Learned estimates of DFT results for real and hypothetical materials (not calculations).

Task: estimate the ML-r2SCAN+rVV10 result for Sn3Sb2Se6 [P-3].
Answer: shear modulus G 13.9 GPa

Q: What does ML-HSE06 + SOC give for Hg0.3125Mg0.6875S/Si0.71875Ge0.15625Sn0.125 on Ge(110) (remark: this method failed a lab check)?
A: The valence band lineup (Hg$_{0.3125}$Mg$_{0.6875}$S measured from Si$_{0.71875}$Ge$_{0.15625}$Sn$_{0.125}$) is -1.85 eV.

Q: What does ML-r2SCAN+rVV10 with HSE06 band edges give for HoRh(110) (Pm-3m) on germanium dioxide (110) (P4$_{2}$/mnm) (remark: this method failed a lab check; 4f levels left out)?
A: The Schottky barrier Φ$_{n}$ is 0.15 eV.

Q: What does ML-DFT-r2SCAN give for V$_\text{N}$ (q = 0) in hexagonal Ta$_{3}$TiN$_{6}$ [P-6m2] (N-rich growth conditions)?
A: The E$_{form}$ is 0.93 eV.